Estimated by a model fitted to DFT

Within ML-HSE06, Be at a Zr site paired with Mn substituting for Hf in Hf0.5Zr0.5O2 in hafnia's polar orthorhombic form, with Hf and Zr in alternate (001) planes is found to have an energy gain upon Be_Zr(-2) + Mn_Hf(0) → Be_Zr–Mn_Hf(-2) of 0.33 eV. Within ML-HSE06, the 1NN complex of the Mn-on-In substitution with N occupying one O site in InGaZnO4 in P2/m (an ordered alloy) is found to have a binding energy (positive if they attract) (Mn_In(0) + N_O(+4) → Mn_In–N_O(+4)) of 0.44 eV. Within surrogate HSE06, H at an interstitial site directly beside one N atom in an interstitial position in wurtzite AlN is found to have a pair binding energy (H_i(-1) + N_i(-3) → H_i–N_i(-4)) of -0.71 eV. Within ML-HSE06, the V_C defect immediately neighbouring substitutional Sc on the C site in diamond is found to have a complex binding energy for total charge 0 of 8.62 eV. Within ML-predicted HSE06, a complex of the Li-on-Ga substitution and substitutional Cl on the N site at nearest-neighbour separation in wurtzite GaN is found to have a binding energy evaluated at the conduction band's bottom of 2.63 eV. A complex of Ga at the Si position and vanadium at the Si position in 4H-SiC was studied in ML-estimated HSE06, where its E_bind (EF = Ev + Eg/2, isolated defects minus complex) equals 0.13 eV. A complex of indium substituting for tin and lutetium in place of one tin atom in tetragonal rutile SnO2 was studied in ML-estimated HSE06, where its fixed-charge binding energy for In_Sn(-1) + Lu_Sn(-1) → In_Sn–Lu_Sn(-2) equals -0.39 eV. In on Si's site next to Si on N's site in β-Si3N4 in P63/m was studied in ML-estimated HSE06, where its pair binding energy for a Fermi level at the valence band's top equals 5.34 eV. The nearest-neighbour configuration of substitutional As on the Ga site and P on the Ga sublattice in β-Ga2O3 in C2/m was studied in surrogate HSE06, where its binding energy evaluated at mid-gap equals -1.16 eV. Lu occupying one Hf site and one P atom in place of a host Hf atom side by side in monoclinic HfO2 was studied in estimated HSE06, where its binding energy of the -2 complex equals 0.04 eV. Sn on W's site next to a vacancy of Se in 2H-WSe2 was studied in surrogate HSE06, where its stabilization energy of the pair in Sn_W(0) + v_Se(0) → Sn_W–v_Se(0) equals 0.63 eV. Sb on Al's site next to interstitial Na in α-Al2O3 was studied in ML-predicted HSE06, where its complex binding energy with E_F at the valence band's top equals -0.75 eV. Within ML-predicted HSE06, Nb replacing an In atom paired with an extra, interstitial Co atom in zinc-blende InP in F-43m is found to have a binding energy of the complex formed via Nb_In(0) + Co_i(+1) → Nb_In–Co_i(+1) of 0.35 eV. Within ML-estimated HSE06, the nearest-neighbour pair of one Sr atom in place of a host Zn atom and interstitial C in zincite (ZnO) is found to have a binding energy (positive if they attract) (Sr_Zn(0) + C_i(+1) → Sr_Zn–C_i(+1)) of 0.19 eV. Within ML-predicted HSE06, W on Ga's site next to interstitial F in zinc-blende GaAs is found to have a binding energy for E_F pinned at mid-gap of 0.63 eV. Within ML-estimated HSE06, B on Ge's site next to Zn on Ge's site in diamond-cubic Ge is found to have an energy released by the reaction B_Ge(-1) + Zn_Ge(-2) → B_Ge–Zn_Ge(-3) of -0.6 eV. Within surrogate HSE06, Bi in place of one Si atom beside an Al_Si substitution in diamond cubic Si in Fd-3m is found to have a binding energy (positive if they attract) (between neutral defects) of 1.78 eV. The C_Sr-Si_Sr pair in tetragonal SrTiO3 in I4/mcm was studied in ML-estimated HSE06, where its pair binding energy for a Fermi level at the host's own trapped hole's level equals 0.63 eV. Within ML-estimated HSE06, Cr at an interstitial site with substitutional Be on the Zr site as its nearest neighbour in monoclinic ZrO2 in P21/c is found to have a complex binding energy for total charge +1 of 2.99 eV. Substitutional Zr on the Ge site and the O_Ge substitutional defect side by side in rutile GeO2 was studied in surrogate HSE06, where its binding energy (positive if they attract) (Fermi level at mid-gap) equals 0.84 eV. Within surrogate HSE06, I on O's site next to interstitial Cu in α-quartz SiO2 is found to have a binding energy evaluated at the valence band's top of -1.51 eV. Within ML-HSE06, interstitial Mn immediately neighbouring Nb on the Mo sublattice in molybdenite (MoS2) in P63/mmc is found to have a binding energy (positive if they attract) (Nb_Mo(-1) + Mn_i(+2) → Nb_Mo–Mn_i(+1)) of 0.98 eV. Sr on Ti's site next to a vacancy of O in rutile TiO2 was studied in estimated HSE06, where its binding energy of the pair in charge state -1 equals 0.42 eV.